Surrogate-model predictions

1. tantalum mononitride (TaN) (No. 187), migration of the Sr_{N}–V_{N} pair, WC-type: ML-estimated r2SCAN migration barrier 4.29 eV
2. silicon carbide (SiC) (No. 186), migration of the copper interstitial, 4H, -1 charge state: ML-estimated HSE06 migration barrier 1.45 eV
3. carbon (C) (No. 227), migration of the Ti_{C}–V_{C} pair, diamond-cubic, -2 charge state: estimated r2SCAN migration barrier 7.91 eV
4. zinc(II) oxide (ZnO), migration of the carbon interstitial, -2 charge state: ML-HSE06 migration barrier 1.61 eV
5. LAO (LaAlO3) (No. 167), migration of the tantalum interstitial, rhombohedral, +1 charge state: ML-r2SCAN migration barrier 1.47 eV
6. aluminum oxide (Al2O3) (No. 167), migration of the cobalt interstitial, corundum, neutral: surrogate r2SCAN migration barrier 1.6 eV
7. lanthana (La2O3) (No. 164), migration of the Br_{O}–V_{O} pair, hexagonal, +3 charge state: ML-r2SCAN migration barrier 1.7 eV
8. zinc telluride (ZnTe), migration of the hydrogen interstitial, -1 charge state: ML-estimated r2SCAN migration barrier 0.93 eV
9. calcium fluoride (CaF2) (No. 225), migration of the gold interstitial, fluorite-type, -1 charge state: ML-estimated r2SCAN migration barrier 1.12 eV
10. cadmium telluride (CdTe), migration of the scandium interstitial, +1 charge state: ML-r2SCAN migration barrier 0.85 eV
11. SrTiO3 (I4/mcm), Re migration by the interstitial mechanism, tetragonal, charge +3: ML-estimated HSE06 migration barrier 2.1 eV
12. zirconium dioxide (ZrO2) (No. 14), migration of the sodium interstitial, monoclinic, +1 charge state: ML-r2SCAN migration barrier 2.32 eV
13. TiO2 (P42/mnm), Be migration by the vacancy mechanism, rutile, on Ti's site, paired with a vacancy of Ti, charge -6: ML-HSE06 migration barrier 1.45 eV
14. TiC (Fm-3m), F migration by the vacancy mechanism, rock-salt, on C's site, paired with a vacancy of C: ML-predicted r2SCAN migration barrier 3.42 eV
15. stannic oxide (SnO2) (No. 136), migration of the cobalt interstitial, rutile, +1 charge state: ML-predicted HSE06 migration barrier 0.58 eV
16. indium(III) oxide (In2O3) (No. 206), migration of the Cd_{In}–V_{In} pair, bixbyite, -4 charge state: ML-predicted HSE06 migration barrier 2.06 eV